Properties predicted by machine learning for real and hypothetical materials

Task: estimate the ML-r²SCAN+U+rVV10 result for Ti2Cl5F (space group Amm2).
Answer: predicted minimum direct band gap 1.73 eV

Task: estimate the ML-HSE06 result for Cs4CdIn2Sn20 (space group P42/mmc).
Answer: predicted minimum direct band gap 0.67 eV

Task: estimate the ML-HSE06 result for C14H28MgN2O12S2 (space group P-1).
Answer: predicted minimum direct band gap 5.16 eV

Q: What does ML-r²SCAN+D4 give for Li$_{2}$TaO$_{7}$ (space group No. 4)?
A: The predicted minimum direct band gap is 1.44 eV.